Machine-learning estimates for materials that may not exist.

ML-DFT (r2SCAN) run on orthorhombic Mn-Pd-Mg compound Mn5Pd6Mg [Cmmm, No. 65] finished: plasma frequency = 3.04 eV
ML-r2SCAN with HSE06 band edges run on tetragonal lithium cadmium phosphide (LiCdP) [P4/nmm, No. 129], missing cadmium atom (v_Cd) (remark: further charges may be stable) finished: transition level above valence band (0/-1) = 0.02 eV
ML-r2SCAN+rVV10 run on 51.5Nb2O5–48.5SnO2 glass (mol%) (remark: a learned potential made the glass) finished: formation energy = -2.52 eV/atom
ML-r2SCAN+rVV10 run on Mn2Ni4Ge3 [Pbcm] finished: predicted band gap = 0.00 eV
ML-DFT (r2SCAN) run on Ca3Hf2ZrN6 [C2/m] finished: hole mass = 0.54 m_e
ML-r2SCAN+rVV10 run on Tl6Sr5GaBr18 [P-1] finished: formation energy = -1.64 eV/atom
ML-RPBE run on cubic ordered Ga0.75Al0.25P (210) [P-43m, No. 215] finished: adsorption energy of H by RPBE = 0.12 eV
ML-r2SCAN+rVV10 run on Pd26AgBi9 [P63/mcm] finished: shear modulus = 31.8 GPa
ML-DFT (r2SCAN) run on crystalline Mo3AlC4 on alumina, interfacial oxygen 4.5 nm⁻² (remark: a learned potential made the glass; this method failed a lab check) finished: effective work function = 4.30 eV
ML-hybrid DFT (HSE06) run on SrZn2MoN4 [P212121], interstitial H (remark: further charges may be stable) finished: transition level above valence band (+1/0) = 2.46 eV
ML-r2SCAN with HSE06 band edges run on cuspidine (Ca4Si2O7F2), boron-for-oxygen substitution (B_O) (remark: further charges may be stable) finished: transition level above valence band (0/-1) = 3.80 eV
ML-r2SCAN+rVV10 run on amorphous Al30La27Ga26Zr17 oxide (remark: a learned potential made the glass) finished: Young's modulus = 105 GPa
ML-DFT (r2SCAN) run on TiAlInNi [Cmcm], (010) surface finished: work function = 4.32 eV
ML-r2SCAN+rVV10 run on Fd-3m Bi2Ir2O7(110) on Im-3m W(110) (remark: this method failed a lab check) finished: work of separation = 3.85 J/m²
ML-r2SCAN+rVV10 run on amorphous Al46Fe32Lu22 oxide (remark: a learned potential made the glass) finished: density = 5.43 g/cm³
an ML model of a dielectric-dependent hybrid + SOC run on PbTiO3/KNbO3 on SrSnO3(001) (remark: this method failed a lab check) finished: electron barrier from the first layer into the second = -0.40 eV
ML-r2SCAN with HSE06's shift run on 86SiO2–9ZnO–5TeO2 glass (mol%) (remark: a learned potential made the glass; this method failed a lab check) finished: predicted Tauc gap = 5.49 eV
ML-DFT (r2SCAN) run on monoclinic Li2Sr4Al2Ta2ON8 [P2_1/c, No. 14] finished: formation energy = -1.49 eV/atom
ML-r2SCAN+rVV10 run on Zr8Si7Te9 [P-4m2] finished: predicted band gap = 0.00 eV
ML-DFT (r2SCAN) run on triclinic Li5YMn3BiCO10 [P-1, No. 2] finished: shear modulus = 36.3 GPa
ML-r2SCAN+rVV10 run on zinc (0001)/strontium orthotitanate (001) (K2NiF4 type) stack (remark: this method failed a lab check) finished: work of separation = 0.84 J/m²
ML-r2SCAN with HSE06 band edges run on monoclinic lanthanum yttrium oxide (LaY7O12) [C2/c, No. 15], zirconium-for-yttrium substitution (Zr_Y), in the growth limit that most favours this defect (remark: further charges may be stable) finished: formation energy with Fermi level in mid gap = -1.29 eV
ML-r2SCAN and r2SCAN+rVV10 run on tetragonal copper beryllium phosphide (CuBeP) [P4/nmm, No. 129] finished: static dielectric constant = 19.2
ML-hybrid DFT (HSE06) run on Be7Sn11C4N14 [Pmc21] finished: predicted band gap = 1.55 eV